Surrogate-model predictions

h-BN (P63/mmc), Mn on B's site next to O on N's site
functional: ML-HSE
remark: shallow levels aren't counted
E(1-/2-) - E_VBM: 5.49 eV

diamond cubic silicon (Fd-3m), defect pair of substitutional As and substitutional Ag
functional: ML-predicted HSE
remark: shallow levels aren't counted
E(0/1-) - E_VBM: 0.83 eV

α-alumina, defect pair of W substituting for Al and Ta substituting for Al
functional: ML-HSE
remark: shallow levels aren't counted
E(1-/2-) - E_VBM: 7.17 eV

monoclinic hafnium oxide (P21/c), defect pair of Ni in an interstitial position and Nb substituting for Hf
functional: ML-HSE
remark: shallow levels aren't counted
E(1-/2-) - E_VBM: 5.48 eV

ordered Hf0.5Zr0.5O2 (Pc), defect pair of Re substituting for Zr and a Hf-on-O antisite, compositionally ordered alloy
functional: ML-HSE
remark: shallow levels aren't counted
E(2-/3-) - E_VBM: 5.03 eV

3C-SiC (F-43m), Zn on C's site next to interstitial N
functional: ML-estimated HSE
remark: shallow levels aren't counted
E(1+/0) - E_VBM: 0.88 eV

wurtzite AlN (P63mc), Se on N's site next to interstitial K
functional: ML-predicted HSE
remark: shallow levels aren't counted
E(2+/1+) - E_VBM: 4.62 eV

HfSiO4 (hafnium silicate) (I41/amd), defect pair of La substituting for Hf and As substituting for O
functional: surrogate HSE
remark: shallow levels aren't counted
E(2+/1+) - E_VBM: 2.06 eV

α-gallium nitride, defect pair of Ca substituting for Ga and C substituting for N
functional: ML-estimated HSE
remark: shallow levels aren't counted
E(2+/0) - E_VBM: 0.8 eV

2H-tungsten disulfide (P63/mmc), defect pair of a S vacancy and Hf substituting for W
functional: surrogate HSE
remark: shallow levels aren't counted
E(0/1-) - E_VBM: 0.13 eV

molybdenite (molybdenum disulfide) (P63/mmc), defect pair of O substituting for S and Ca substituting for Mo
functional: ML-HSE
remark: shallow levels aren't counted
E(0/1-) - E_VBM: 0.32 eV

cubic BAs (F-43m), P on B's site next to interstitial Fe
functional: surrogate HSE
remark: shallow levels aren't counted
E(1+/0) - E_VBM: 1.09 eV